Crystal & Symmetry & Theory & Remark & Result \\
\hline
Sc-Rh-Sn compound Sc6RhSn2 & P-62m & ML-r²SCAN & - & modulus of rigidity 39.5 GPa \\
amorphous Ge31Si12Sb26Se31 (at.%) & - & ML-HSE & a learned potential made the glass & predicted electronic band gap ignoring tail states 1.50 eV \\
Fm-3m KCl(110) on Pbam PbZrO3(001) & - & ML-r2SCAN+rVV10 with HSE06 band edges & - & valence band step from PbZrO3 to KCl -1.46 eV \\
magnesium gallium aluminum oxide MgGaAlO4 & I-4 & ML-r2SCAN+rVV10 & - & directionally averaged lattice thermal conductivity κl at room temperature for a monoisotopic composition (Peierls–Boltzmann equation, r2SCAN) 23.5 W/(m·K) \\